Estimates for ideal, clean interfaces

Crystal, Functional, Remark, Work of separation [J/m²]
film of Cr(100) (Im-3m) on CoF2(110) (P4_2/mnm), ML-estimated r2SCAN+rVV10, this method failed a lab check: work of separation, 1.29
film of TaAs(001) (I4_1md) on BP(110) (F-43m), ML-estimated r2SCAN+rVV10, this method failed a lab check: work of separation, 3.5
Fm-3m Cu(110) on Fm-3m Ca(111), ML-estimated r2SCAN+rVV10, -, 2.43
Sr(111) on HfC(110) (rock salt structure), ML-estimated r2SCAN+rVV10, "this method has passed no lab check, and failed one on pairs that react", 2.72
film of LaMg3(100) (Fm-3m) on LaSn3(110) (Pm-3m), ML-estimated r2SCAN+rVV10, -, 1.95
YF3(010)–Li(110) interface, ML-estimated r2SCAN+rVV10, this method failed a lab check: a work of adhesion's change between two substrates, 0.72
film of Zr(0001) (P6_3/mmc) on RbSmS2(0001) (R-3m), ML-estimated r2SCAN+rVV10, this method failed a lab check: work of separation, 0.31
Im-3m K(100) on I4/m Nb5Te4(110), ML-estimated r2SCAN+rVV10, -, 0.53
film of Si3N4(10-10) (P6_3/m) on Ge2ON2(110) (Cmc2_1), ML-estimated r2SCAN+rVV10, -, 1.78
film of Ho(0001) (P6_3/mmc) on MoTe2(001) (P2_1/m), ML-estimated r2SCAN+rVV10, -, 1.98
film of Hf3Ge2(110) (P4/mbm) on La(111) (Fm-3m), ML-estimated r2SCAN+rVV10, -, 3.13
film of TaSe3(10-1) (P2_1/m) on RbLuS2(0001) (R-3m), ML-estimated r2SCAN+rVV10, this method failed a lab check: work of separation, 0.32
film of Ca2SnO4(010) (Pbam) on GaN(111)A (F-43m), ML-estimated r2SCAN+rVV10, -, 2.75
Fm-3m PbTe(100) on P41212 TeO2(101), ML-estimated r2SCAN+rVV10, -, 0.48
Pmmn CuTe(001) on P21/c BaO2H2(001), ML-estimated r2SCAN+rVV10, this method failed a lab check: work of separation, 0.3
film of Tm(10-11) (P6_3/mmc) on Mg(0001) (P6_3/mmc), ML-estimated r2SCAN+rVV10, -, 1.79